Estimated by a model fitted to DFT

Calculations on a cubic Ca (111)/hexagonal HfB$_{2}$ (10$\bar{1}$1) stack with estimated r2SCAN+rVV10 yield a work of separation of 2.02 J/m².

With estimated r2SCAN+rVV10, we obtain for a tetragonal FePt (101)/tetragonal Co$_{2}$B (211) stack a work of separation of 3.9 J/m².

Calculations on an orthorhombic Ga (001)/cubic Na$_{2}$Te (111) stack with estimated r2SCAN+rVV10 (remark: this method failed a lab check: work of separation) yield a work of separation of 0.45 J/m².

Calculations on Fm-3m ZrC(100) on Fm-3m LiBr(100) with estimated r2SCAN+rVV10 (remark: this method failed a lab check: work of separation) yield a work of separation of 0.41 J/m².